Surrogate-model predictions

{"compound": "WSe2", "space_group": "P63/mmc", "system": "interstitial Ti diffusion, bulk 2H, charge +1", "method": "surrogate r2SCAN", "migration barrier [eV]": 1.66}
{"compound": "SiO2", "space_group": "P3221", "system": "interstitial As [0], α-quartz", "method": "ML-r2SCAN", "diffusion barrier [eV]": 0.72}
{"compound": "monoclinic ZrO2", "system": "interstitially diffusing Al, q = +1", "method": "ML-predicted r2SCAN", "migration energy [eV]": 2.46}
{"compound": "zinc-blende CdTe", "system": "Mn_int [0]", "method": "surrogate HSE06", "diffusion barrier [eV]": 0.38}